Note: every value here is a machine-learned estimate of the named method's result; none was calculated or measured. Some random noise has been added.

Applied to the Ga_Si substitutional defect at the buried interface of Mg-covered Si(111) (remark: an idealized interface), ML-r²SCAN gives the solute segregation energy (energy with the dopant at its preferred interface site less that with it in the semiconductor) as -1.0 eV.
What does ML-r²SCAN give for the interfacial segregation energy (energy at the preferred interface site, taking the semiconductor interior as zero) of an interstitial Cl atom at the amorphous La0.9Ga0.1O1.5/SiGe(001) interface (remark: an idealized interface; a learned potential made the glass)? -3.85 eV.
With ML-r²SCAN, the bulk-to-interface segregation energy for the O interstitial in the interfacial region of LaC2/Si(001) (remark: an idealized interface) is -2.1 eV.
The ML-r²SCAN number for the segregation energy (energy change on moving the dopant from inside the semiconductor to its most stable interface site) of an interstitial Na atom sitting between the Pd film and the SiGe(110) surface (remark: an idealized interface) is about -2.1 eV.
For a single F interstitial at the interface of amorphous Hf0.7Ga0.3O1.85 on SiGe3(001) (remark: an idealized interface; a learned potential made the glass), the segregation energy per dopant atom expected from ML-r²SCAN is about -1.2 eV.
The minimum segregation energy (interface minus semiconductor interior, at the most favourable site) obtained with ML-r²SCAN for Au at an interstitial site placed at the alpha-FeSi2-on-Ge(001) interface (remark: an idealized interface) is -2.8 eV.
